Surrogate-model predictions

monoclinic HfO2, nearest-neighbor Sr_Hf–B_Hf pair; estimated HSE06; complex binding energy for E_F at midgap (energy cost of separating the pair): 0.58 eV
monoclinic ZrO2, nearest-neighbor Va_O–Mo_Zr pair; surrogate HSE06; complex binding energy for Mo_Zr^{×} + Va_O^{•} → (Mo_Zr-Va_O)^{•} (energy cost of separating the pair): 0.56 eV
diamond cubic Si, nearest-neighbor Na_i–Mn_Si pair; ML-HSE06; complex binding energy for Mn_Si′ + Na_i^{•} → (Mn_Si-Na_i)^{×} (energy cost of separating the pair): 0.81 eV
4H-SiC, nearest-neighbor Mg_Si–B_C pair; estimated HSE06; complex binding energy for B_C^{•} + Mg_Si^{•} → (B_C-Mg_Si)^{••} (energy cost of separating the pair): 1.53 eV
monoclinic Ga2O3, nearest-neighbor F_i–Ca_Ga pair; ML-estimated HSE06; complex binding energy for neutral pair from neutral constituents (energy cost of separating the pair): 1.14 eV
α-Al2O3, nearest-neighbor Na_Al–Ga_Al pair; surrogate HSE06; complex binding energy for neutral pair from neutral constituents (energy cost of separating the pair): 0.14 eV
wurtzite GaN (P63mc, #186), nearest-neighbor Si_Ga–Re_Ga pair; ML-estimated HSE06; complex binding energy for Re_Ga^{•} + Si_Ga^{•} → (Re_Ga-Si_Ga)^{••} (energy cost of separating the pair): -0.37 eV
wurtzite AlN (P63mc), As on N's site next to interstitial H; ML-HSE06; complex binding energy for As_N^{•} + H_i^{•} → (As_N-H_i)^{••} (energy cost of separating the pair): -0.18 eV